Approximate values from a learned model for materials that may not exist.

Compound	Space group	System	Theory	Remark	Result
Ga0.75In0.25As/GaSb0.0625As0.9375 heterostructure (substrate: InP(001))	-	-	ML-HSE06 with spin–orbit coupling	this method failed a lab check	hole barrier from the first layer into the second -0.13 eV
bilayer RhSe	-	-	ML-r2SCAN+rVV10	this method failed a lab check	work of separation 0.541 J/m²
ordered FrCs0.5Rb1.5As	Fm-3m, cubic	As vacancy	ML-HSE	further charges may be stable	transition level above valence band (+1/0) 0.91 eV
CaEu2NbO6(10-2) surface	P21/c, monoclinic	-	ML-r²SCAN	-	work function 2.77 eV
VRh3Zn2	P4/mmm, tetragonal	-	ML-r²SCAN	-	shear modulus 81 GPa
amorphous Si-Al-Ti-O (cation ratio Si:Al:Ti = 63:31:6)	-	-	ML-r2SCAN+rVV10	a learned potential made the glass	Young's modulus 77 GPa
sodium heptafluoroniobate	P21/c, monoclinic	-	ML-HSE	-	predicted band gap 7.07 eV
PbS(100)/BiOCl(001) stack	-	-	ML-r2SCAN+rVV10 with HSE06 band edges	-	valence offset (film less substrate) 3.71 eV